Surrogate-model predictions

Formula; System; Functional; Result
monoclinic HfO2; interstitial Cr next to interstitial Na; ML-estimated HSE06; binding energy (positive if they attract) (Cr_i(-1) + Na_i(+1) → Cr_i–Na_i(0)) 0.52 eV
Hf0.5Zr0.5O2 in hafnia's polar orthorhombic form, with Hf and Zr in alternate (001) planes; complex of the Fe interstitial and one C atom in place of a host Hf atom at nearest-neighbour separation; estimated HSE06; binding energy (positive if they attract) (C_Hf(0) + Fe_i(0) → C_Hf–Fe_i(0)) 1.83 eV